Estimated by a model fitted to DFT

surrogate r2SCAN+rVV10 predicts that a LaNi2(111) [Fd-3m]/ThGe(100) [Fm-3m] junction has a work of separation of 1.9 J/m².
surrogate r2SCAN+rVV10 predicts that a ThCl4(001) [I4_1/amd]/Cu2HgSiTe4(001) [I-42m] junction has a work of separation of 0.3 J/m².
surrogate r2SCAN+rVV10 gives a TbN(100) [Fm-3m]/CoAsS(100) [Pca2_1] junction a work of separation of 1.2 J/m².
surrogate r2SCAN+rVV10 gives R-3m SmSI(0001) on Pbca ZnSb(010) a work of separation of 0.2 J/m².
surrogate r2SCAN+rVV10 gives GeO2(100) (rutile structure) covered by Nb(110) (remark: this method failed a lab check: a work of adhesion's change between two substrates) a work of separation of 3.6 J/m².
surrogate r2SCAN+rVV10 predicts that a Mo3Al2C(100) [P4_132]/ZrRu(100) [Pm-3m] junction has a work of separation of 4.8 J/m².
surrogate r2SCAN+rVV10 predicts that a Na3P(0001) [P6_3/mmc]/Bi2Se3(0001) [R-3m] junction has a work of separation of 0.5 J/m².
surrogate r2SCAN+rVV10 gives F-43m GaP(111)B on R-3m CdCl2(0001) a work of separation of 0.3 J/m².
surrogate r2SCAN+rVV10 gives a FePd(001) [P4/mmm]/PtCoO2(01-12) [R-3m] junction a work of separation of 3.8 J/m².
surrogate r2SCAN+rVV10 gives a LaGa2(0001) [P6/mmm]/PtCoO2(0001) [R-3m] junction a work of separation of 5.1 J/m².
surrogate r2SCAN+rVV10 predicts that a Mo(100) [Im-3m]/NbP(001) [I4_1md] junction has a work of separation of 4.3 J/m².
surrogate r2SCAN+rVV10 gives a ZrB12(110) [Fm-3m]/YB12(110) [Fm-3m] junction a work of separation of 6.3 J/m².
surrogate r2SCAN+rVV10 predicts that a Mo5Si3(110) [I4/mcm]/NbSi2(0001) [P6_222] junction has a work of separation of 4.3 J/m².
surrogate r2SCAN+rVV10 predicts that Pnma PtGe(001) on P-3m1 Ta2C(01-11) has a work of separation of 3 J/m².
surrogate r2SCAN+rVV10 predicts that Pm-3m LaB6(111) on Pm-3m Pd3Sn(111) has a work of separation of 2.6 J/m².
surrogate r2SCAN+rVV10 predicts that P63/mcm Hf5Al3N(0001) on P-3m1 La2O3(0001) (remark: this method failed a lab check: work of separation) has a work of separation of 2 J/m².
surrogate r2SCAN+rVV10 gives a BaSe(100) [Fm-3m]/SrHBr(001) [P4/nmm] junction a work of separation of 0.2 J/m².
surrogate r2SCAN+rVV10 gives a Ti3AlC2(0001) [P6_3/mmc]/Th(111) [Fm-3m] junction a work of separation of 3 J/m².
surrogate r2SCAN+rVV10 predicts that an YMg(100) [Pm-3m]/ZnSe(110) [F-43m] junction (remark: this method failed a lab check: work of separation) has a work of separation of 2 J/m².
surrogate r2SCAN+rVV10 predicts that I4/mmm Pt2Si(101) on Cmcm HfSi2(021) has a work of separation of 2.5 J/m².
surrogate r2SCAN+rVV10 predicts that a Ti2O(01-11) [P-3m1]/Cr3C2(100) [Pnma] junction has a work of separation of 4.3 J/m².
surrogate r2SCAN+rVV10 predicts that Mo-ended MoB2(0001) (rhombohedral MoB2 type) covered by Cd(0001) (remark: this method has passed no lab check, and failed one on pairs that react) has a work of separation of 2.9 J/m².
surrogate r2SCAN+rVV10 predicts that a CuI(110) [F-43m]/SnSe(100) [Pnma] junction has a work of separation of 0.2 J/m².
surrogate r2SCAN+rVV10 gives an AcH2(111) [Fm-3m]/AuSn(0001) [P6_3/mmc] junction a work of separation of 2.7 J/m².
surrogate r2SCAN+rVV10 gives I-43d Y2C3(110) on Pnnm CaBr2(010) (remark: this method failed a lab check: work of separation) a work of separation of 0.7 J/m².
surrogate r2SCAN+rVV10 predicts that a WSe2(0001) [P6_3/mmc]/AgAlTe2(110) [I-42d] junction has a work of separation of 0.2 J/m².
surrogate r2SCAN+rVV10 gives a ZrRu(110) [Pm-3m]/PbI2(0001) [P6_3mc] junction (remark: this method failed a lab check: work of separation) a work of separation of 1.2 J/m².
surrogate r2SCAN+rVV10 gives a Mo(110) [Im-3m]/CoB(210) [Pnma] junction a work of separation of 5.2 J/m².
surrogate r2SCAN+rVV10 gives an Ag(110) [Fm-3m]/Ti2N(210) [P4_2/mnm] junction a work of separation of 2.5 J/m².
surrogate r2SCAN+rVV10 gives a MgBe2N2(0001) [P-3m1]/Na3P(10-10) [P6_3/mmc] junction a work of separation of 0.3 J/m².
surrogate r2SCAN+rVV10 gives Fm-3m Ir(100) on Cmcm ZrSi2(021) a work of separation of 5.1 J/m².
surrogate r2SCAN+rVV10 gives a MgO2H2(0001) [P-3m1]/Na3Sb(10-10) [P6_3/mmc] junction a work of separation of 0.4 J/m².